Estimates, from a fitted model

compound | ML-estimated static permittivity
BKO6Ti2 = 44.3
MgCr1.79Rh0.21O4 = 9.1
Ba<sub>5</sub>Nb<sub>2</sub>As<sub>2</sub>O<sub>15</sub> = 15.6
Er<sub>3</sub>Hf<sub>3</sub>Ta<sub>3</sub>SiO<sub>20</sub> = 20.4
RbK7(CoO3)2 = 9.1
NaGaPt<sub>2</sub>S<sub>6</sub> = 11.1
Mg6NiO8 = 8.6
Sr<sub>2</sub>NiGe<sub>2</sub>O<sub>7</sub> = 9.1
Sr<sub>2</sub>NdNbO<sub>6</sub> = 30.7
Ba<sub>2</sub>DyNb<sub>0.5</sub>Ta<sub>0.5</sub>Ce<sub>0.018</sub>O<sub>6.04</sub> = 37.9
V0.75As0.25O2 = 13.9
HoNO<sub>4</sub> (Fm-3m, #225) = 8.4
Ba2AgSb2F11 = 9.5
KBi(CrO<sub>4</sub>)<sub>2</sub> = 17.9
Ge<sub>3</sub>Lu<sub>2</sub>O<sub>9</sub> = 9.7
BaLi<sub>4</sub>N<sub>2</sub> (I4<sub>1</sub>/amd, #141) = 16.2
Ca4LuP3O10 = 10.3
Ge6Br10O7 (P21/m) = 5.7
LaAgO2 = 11.0
P<sub>2</sub>H<sub>7</sub>C<sub>4</sub>O<sub>6</sub> = 3.73
Ce<sub>0.82</sub>La<sub>0.18</sub>O<sub>1.9</sub> = 23.6
LaFe0.26Cu0.74AsO0.85 (P4/nmm) = 24.7
Pr<sub>0.9</sub>Gd<sub>0.1</sub>CoO<sub>2.982</sub> = 20.1
KLaSiO4 = 12.7